The ML-estimated lattice parameter c of tetragonal V2Mn10Gd (I4/mmm) is 6.26 Å at ambient temperature.